Machine-learning estimates, not calculations

Crystal; Theory; Remark; Interface separation energy [J/m²]
P63/mmc Tb(10-11) on Im-3m W(100); ML-estimated r²SCAN+rVV10; -; 4.1
I4/mcm Ta2B(211) on Im-3m Na(100); ML-estimated r²SCAN+rVV10; -; 1.3
tetragonal Ta5Ge3(110)/tetragonal AlInAs2(112) [zincblende (110)] junction; ML-estimated r²SCAN+rVV10; this method failed a lab check: work of separation; 2.2
cubic LaPd3(110)/bcc tantalum(100) junction; ML-estimated r²SCAN+rVV10; -; 4.4
rhombohedral silver indium oxide (01-12)/rock-salt lithium fluoride (100) junction; ML-estimated r²SCAN+rVV10; -; 0.5
hexagonal Mn5Ge3(10-10)/fcc aluminum(111) junction; ML-estimated r²SCAN+rVV10; -; 2.2
rutile ruthenium dioxide (110)/cubic cobalt disilicide (110) junction; ML-estimated r²SCAN+rVV10; -; 2.8
hexagonal cadmium sulfide (0001)A/trigonal SrZn2As2(0001) junction; ML-estimated r²SCAN+rVV10; -; 0.7
Pnma CoB(110) on Pm-3m CoGa(110); ML-estimated r²SCAN+rVV10; -; 4
trigonal titanium diselenide (0001)/trigonal tantalum hemicarbide (01-11) junction; ML-estimated r²SCAN+rVV10; -; 1.5
Fm-3m HgF2(110) on Pnma MoO3(100); ML-estimated r²SCAN+rVV10; -; 0.2
hexagonal ruthenium(0001)/hexagonal Ti3Se4(10-10) junction; ML-estimated r²SCAN+rVV10; -; 2.3